Predictions of a model fitted to DFT for real and hypothetical materials (not first-principles results):

crystalline Mo3Ta gate electrode on amorphous Al2O3 / ML-DFT-r2SCAN (remark: a learned potential made the glass; this method failed a lab check) / effective work function: 4.2 eV
Ti3Tl gate electrode on amorphous ZrO2 / ML-DFT-r2SCAN (remark: a learned potential made the glass; this method failed a lab check) / effective work function: 3.8 eV
Zr3Cd on amorphous ZrO2 with 2 O/nm² between them / ML-DFT-r2SCAN (remark: a learned potential made the glass; this method failed a lab check) / effective work function: 3.6 eV
CaTi gate electrode on amorphous HfSiO4 / ML-DFT-r2SCAN (remark: a learned potential made the glass; this method failed a lab check) / effective work function: 3.7 eV
crystalline Nb3YC4 on amorphous Al2O3 / ML-DFT-r2SCAN (remark: a learned potential made the glass; this method failed a lab check) / effective work function: 3.8 eV
largely disordered CaNb gate electrode on amorphous ZrO2 / ML-DFT-r2SCAN (remark: a learned potential made the glass; this method failed a lab check) / effective work function: 3.5 eV
Ru3Ta gate electrode on amorphous Al2O3, interfacial oxygen 7 nm⁻² / ML-DFT-r2SCAN (remark: a learned potential made the glass; this method failed a lab check) / effective work function: 5.3 eV
largely disordered Mg3Nb on amorphous HfO2 with 2 O/nm² between them / ML-DFT-r2SCAN (remark: a learned potential made the glass; this method failed a lab check) / effective work function: 3.4 eV
Sr3Sb gate electrode on amorphous ZrO2 / ML-DFT-r2SCAN (remark: a learned potential made the glass; this method failed a lab check) / effective work function: 3.5 eV
crystalline PdZrN2 gate electrode on amorphous HfO2, interfacial oxygen 2 nm⁻² / ML-DFT-r2SCAN (remark: a learned potential made the glass; this method failed a lab check) / effective work function: 4.4 eV
crystalline NbAlN2 gate electrode on amorphous ZrO2 / ML-DFT-r2SCAN (remark: a learned potential made the glass; this method failed a lab check) / effective work function: 3.8 eV
CdTa gate electrode on amorphous HfO2 / ML-DFT-r2SCAN (remark: a learned potential made the glass; this method failed a lab check) / effective work function: 3.7 eV
HfY on amorphous HfO2 / ML-DFT-r2SCAN (remark: a learned potential made the glass; this method failed a lab check) / effective work function: 3.3 eV
crystalline Ir3Ta gate electrode on amorphous ZrO2 / ML-DFT-r2SCAN (remark: a learned potential made the glass; this method failed a lab check) / effective work function: 4.4 eV
Pt3Os gate electrode on amorphous ZrO2, interfacial oxygen 4.5 nm⁻² / ML-DFT-r2SCAN (remark: a learned potential made the glass; this method failed a lab check) / effective work function: 5.5 eV
Ni3La gate electrode on amorphous SiO2 / ML-DFT-r2SCAN (remark: a learned potential made the glass; this method failed a lab check) / effective work function: 3.3 eV
RhV gate electrode on amorphous ZrO2 / ML-DFT-r2SCAN (remark: a learned potential made the glass; this method failed a lab check) / effective work function: 4.2 eV
crystalline LuNiN2 gate electrode on amorphous Al2O3 / ML-DFT-r2SCAN (remark: a learned potential made the glass; this method failed a lab check) / effective work function: 4.0 eV
crystalline Ru3Nb gate electrode on amorphous HfO2 / ML-DFT-r2SCAN (remark: a learned potential made the glass; this method failed a lab check) / effective work function: 4.3 eV
crystalline AgC gate electrode on amorphous HfO2, interfacial oxygen 4.5 nm⁻² / ML-DFT-r2SCAN (remark: a learned potential made the glass; this method failed a lab check) / effective work function: 4.9 eV
crystalline Mo3TiN4 gate electrode on amorphous HfSiO4 / ML-DFT-r2SCAN (remark: a learned potential made the glass; this method failed a lab check) / effective work function: 4.1 eV
largely disordered PtTc gate electrode on amorphous Al2O3 / ML-DFT-r2SCAN (remark: a learned potential made the glass; this method failed a lab check) / effective work function: 5.0 eV
Si3Al gate electrode on amorphous ZrO2 / ML-DFT-r2SCAN (remark: a learned potential made the glass; this method failed a lab check) / effective work function: 3.7 eV
Ta3Fe gate electrode on amorphous HfSiO4, interfacial oxygen 7 nm⁻² / ML-DFT-r2SCAN (remark: a learned potential made the glass; this method failed a lab check) / effective work function: 4.4 eV